Machine-learning estimates for possibly hypothetical materials (not first-principles results):

We ran ML-HSE06 on orthorhombic KDyCdTe3 (space group Cmcm, No. 63) (remark: 4f levels left out) and found that its predicted band gap is 2.11 eV.

We ran ML-HSE06+D3 on tetragonal AgCd2AlS4 (space group I-42m, No. 121) and found that its predicted band gap is 2.52 eV.